Values estimated by a neural network for materials that may not exist

Calculations on triclinic TaNiAg3Cl4 (P1) with ML-r2SCAN yield a states at Fermi level of 0.147 per eV per atom.
Calculations on cubic Mg3BeZn3CdSe8 (P-43m) with ML-r2SCAN yield an estimated least direct gap slope with log volume of -4.13 eV.
Calculations on orthorhombic K2NaCoF6 (Immm) with ML-r2SCAN+U and HSE06 yield a birefringence of 0.006.
With ML-r2SCAN+SOC, we obtain for orthorhombic CuSiSeS (I212121) a r2SCAN gap with the coupling of 1.30 eV.
With ML-HSE06, we obtain for rhombohedral Ag3Bi3TiSe8 (R-3m) a birefringence of 0.899.
With ML-r2SCAN with HSE06 band edges, we obtain for Tb on Sr's site in BaSr3O4 (Cmmm) (in the growth that favours it most) (remark: further charges may be stable) a formation energy with Fermi level at valence band top (charge +1) of -3.71 eV.
With ML-r2SCAN+rVV10, we obtain for Cmcm Hf3AlN(001) on P63/m Ca5P3O12F(11-20) a shortest distance across of 2.06 Å.
With ML-r2SCAN, we obtain for rhombohedral MgY2As2O7 (R32) a hole mass (along c) of 2.48 m_e.
With ML-r2SCAN+rVV10 shifted to the HSE06 gap, we obtain for monoclinic C5Cs7Cl3S2O (P21/c) a refractive index at long wavelengths of 1.75.
Calculations on rhombohedral Sr3Ta2In5Ni4Rh (R-3) with ML-r2SCAN yield a lowest plasma frequency of 1.40 eV.
With ML-r2SCAN, we obtain for rhombohedral V3Sb2As3O20 (R-3) a r2SCAN gap without the coupling of 2.67 eV.
With ML-r2SCAN+SOC, we obtain for orthorhombic ZnH2 (Pbcn) a r2SCAN gap with the coupling of 3.04 eV.